Compound; Space group; Case; Theory; Remark; Result
YF3; Pnma, no. 62; N interstitial (N_i); an ML model of the study of a defect (r2SCAN, against HSE06's band edges); further charges may be stable; defect formation energy at mid-gap under the most favorable growth conditions 6.5 eV
GaSe2(-111) surface; P-1, no. 2; -; ML-r²SCAN; -; specific surface energy 0.2 J/m2
Ni(001)–orthorhombic perovskite-type CaTiO3(001) interface; -; -; ML-r2SCAN+rVV10; this method failed a lab check; work of separation 1.6 J/m2
Y2Mo3O12; Pba2; F on O's site; ML-r2SCAN with HSE06 band edges; further charges may be stable; (1+/0) thermodynamic transition level above the valence band edge 4.1 eV